Calculated results with some random noise added

CuAu-I ordered GaInAs2, nearest-neighbor V_In–Te_As pair, compositionally ordered alloy / approximate DFT-HSE06 (remark: v_In can rearrange into a lower defect) / E_b ((Te_As–V_In)²⁻ formed from Te_As⁺ + V_In²⁻ + e⁻, positive = bound) 1.2 eV
low quartz (silicon(IV) oxide), nearest-neighbor P_Si–B_Si pair / approximate DFT-HSE06 / E_b ((B_Si–P_Si)⁺ formed from B_Si⁰ + P_Si⁺, positive = bound) 0.32 eV